Learned estimates of DFT results for real and hypothetical materials

ML-r²SCAN+rVV10 with HSE06 band edges gives the Mg-terminated cubic perovskite-type potassium magnesium fluoride (001)/molybdenum(110) interface an electron barrier of 4.0 eV. ML-r²SCAN+rVV10 with HSE06 band edges gives the cuprite-type cuprous oxide (111)/silver(001) interface an electron barrier of 0.9 eV. ML-r²SCAN+rVV10 with HSE06 band edges gives the fluorite-type strontium fluoride (110)/CuAu(101) interface an electron barrier of 4.4 eV. ML-r²SCAN+rVV10 with HSE06 band edges predicts that the boron nitride (0001) (layered boron nitride type)/nickel(001) interface has an electron barrier of 2.8 eV.